Estimates for ideal, clean interfaces

Ca(100) on BP(100) / surrogate r2SCAN+rVV10 (remark: this method failed a lab check: work of separation) / work of separation: 3 J/m²
ScSi(010) on V3B4(112) / surrogate r2SCAN+rVV10 / work of separation: 2.95 J/m²
Nb3Au(100) on CaWO4(001) / surrogate r2SCAN+rVV10 (remark: this method failed a lab check: work of separation) / work of separation: 1.78 J/m²
InI(111) on CdSiAs2(110) / surrogate r2SCAN+rVV10 / work of separation: 0.51 J/m²
Mo3Si(111) on CdBr2(0001) / surrogate r2SCAN+rVV10 (remark: this method failed a lab check: work of separation) / work of separation: 0.93 J/m²
La2O2Se(0001) on CaCrO4(100) / surrogate r2SCAN+rVV10 / work of separation: 0.89 J/m²
FeNi(101) on Mo3Ge(100) / surrogate r2SCAN+rVV10 / work of separation: 4.14 J/m²
WC(10-10) on ZnGa2O4(100) / surrogate r2SCAN+rVV10 (remark: this method failed a lab check: work of separation) / work of separation: 1.8 J/m²
HfSi(210) on NaI(100) / surrogate r2SCAN+rVV10 (remark: this method failed a lab check: work of separation) / work of separation: 0.45 J/m²
CaAgP(10-10) on Ag3PS4(100) / surrogate r2SCAN+rVV10 / work of separation: 1.37 J/m²
WN(10-10) on NiAs(10-11) / surrogate r2SCAN+rVV10 / work of separation: 1.68 J/m²
hexagonal La(0001) on PtAl(111) / surrogate r2SCAN+rVV10 / work of separation: 3.57 J/m²
MnPt(101) on Pd2Si(11-21) / surrogate r2SCAN+rVV10 / work of separation: 3.12 J/m²
TiB(001) on NbFeSb(110) / surrogate r2SCAN+rVV10 (remark: this method failed a lab check: work of separation) / work of separation: 3.51 J/m²
Bi2Ir2O7(110) on La2SiO5(100) / surrogate r2SCAN+rVV10 (remark: this method failed a lab check: work of separation) / work of separation: 1.08 J/m²
NbAs(001) on LaPt2(100) / surrogate r2SCAN+rVV10 / work of separation: 3.28 J/m²